Estimates from a network trained on simulations for possibly hypothetical materials (not simulated directly).

[ML-r2SCAN+rVV10 with HSE06 band edges] TiAl(101) on Y2Si2O7(110) (thortveitite structure): electron injection barrier = 1.82 eV
[ML-r2SCAN+rVV10 with HSE06 band edges] Ta(110) coating on La-terminated X1 oxyorthosilicate-type La2SiO5(010): electron injection barrier = 1.79 eV
[ML-r2SCAN+rVV10 with HSE06 band edges] Ag(001) coating on rock salt-type NaCl(110): electron injection barrier = 2.62 eV
[ML-r2SCAN+rVV10 with HSE06 band edges] CuAu(101) coating on thortveitite-type Y2Si2O7(110): electron injection barrier = 2.89 eV